Output of a DFT surrogate for possibly hypothetical materials:

ML-r2SCAN predicts that SnZn₂AuCa [I4mm] has a shear modulus G of 21.0 GPa.